Surrogate-model predictions

ML-r²SCAN+rVV10 predicts that I4/mmm TiH2(112) on Fm-3m LaMg3(110) has a W_sep of 2.15 J m⁻².